Calculated results with some random noise added

crystal & symmetry & system & method & remark & result \\
\hline
α-quartz SiO2 & - & C on Si's site next to F on O's site & approximate HSE06 & the host may rearrange around F_O(0) & binding energy of the neutral pair 1.71 eV \\
crystalline InGaZnO4, with Ga and Zn ordered in rows & - & Li at a Zn site next to a H_i interstitial & approximate HSE06 & - & binding energy (attraction positive) for Li_Zn(0) + H_i(+1) → Li_Zn–H_i(+1) 0.42 eV \\
HfZrO4 & Pc & extra, interstitial O atom next to an O atom at an interstitial site, an ordered alloy & approximate HSE06 & O_i–O_i(-4) may not be converged & binding energy of the pair in charge state -4 0.39 eV \\
silicon & - & Al on Si's site next to Se on Si's site & approximate HSE06 & - & binding energy for E_F pinned at the valence band's top 1.39 eV \\
β-Ga2O3 & - & complex of In substituting for Ga and Ti at a Ga site & approximate HSE06 & - & binding energy (attraction positive) for In_Ga(0) + Ti_Ga(0) → In_Ga–Ti_Ga(0) -0.2 eV \\
4H-silicon carbide & P6$_3$mc, No. 186 & vanadium substituting for silicon paired with a silicon vacancy & approximate HSE06 & vanadium_Si–v_Si(0) can rearrange into a lower defect; vanadium_Si–v_Si can rearrange into a lower defect; v_Si can rearrange into a lower defect & E$_b$ (isolated defects minus complex) for neutral defects 1.54 eV \\
monoclinic HfO2 & - & F interstitial as a nearest neighbour of the C-on-O substitution & approximate HSE06 & C_O–F_i can rearrange into a lower defect; F_i can rearrange into a lower defect & stabilization energy of the pair in C_O(+1) + F_i(-1) → C_O–F_i(0) 2.12 eV \\
wurtzite AlN & - & one Ga atom in place of a host Al atom with the Ga-on-Al substitution as its nearest neighbour & approximate HSE06 & - & binding energy (positive if they attract) (between neutral defects) -0.08 eV \\
3C-GaP & - & complex of zinc substituting for gallium and a vacant phosphorus site & approximate HSE06 & v_P can rearrange into a lower defect & binding energy of the complex formed via Zn_Ga(-1) + v_P(-1) → Zn_Ga–v_P(-2) -0.82 eV \\
wurtzite BeO & P63mc & vacancy on the O sublattice paired with B substituting for Be at nearest-neighbour distance & approximate HSE06 & B_Be–v_O(-5) can rearrange into a lower defect; B_Be–v_O(-5) is lower with its parts further apart; some electrons of B_Be–v_O(-5) may be the host's own; B_Be–v_O(-5) may not be converged; B_Be–v_O can rearrange into a lower defect & stabilization energy of the pair in B_Be(-3) + v_O(-2) → B_Be–v_O(-5) 0.41 eV \\
hexagonal La2O3 & - & first-neighbour pair formed by a single H interstitial and one Sr atom in place of a host La atom & approximate HSE06 & - & association energy for Sr_La(-1) + H_i(+1) → Sr_La–H_i(0) -0.04 eV \\
beta-Si3N4 & P63/m & substitutional P on the Si site as a nearest neighbour of one H atom in an interstitial position & approximate HSE06 & some electrons of P_Si–H_i(-4) may be the host's own; P_Si–H_i(-4) may not be converged; some electrons of P_Si(-3) may be the host's own & binding energy (attraction positive) for P_Si(-3) + H_i(-1) → P_Si–H_i(-4) -0.12 eV \\
bixbyite In2O3 & Ia-3 & N occupying one O site next to W on the In sublattice & approximate HSE06 & - & binding energy, neutral complex from neutral partners 2.94 eV \\
rock-salt MgO & - & vacancy of Mg next to a vacancy of O & approximate HSE06 & - & binding energy (positive if they attract) (between neutral defects) 7.41 eV \\
2H-WS2 & P63/mmc & molybdenum at a tungsten site next to the tungsten vacancy & approximate HSE06 & - & complex binding energy with E_F at mid-gap -0.02 eV \\
zinc-blende GaSb & - & Ga_Sb-V_Sb pair & approximate HSE06 & Ga_Sb–v_Sb can rearrange into a lower defect; v_Sb can rearrange into a lower defect & binding energy evaluated at mid-gap 0.32 eV \\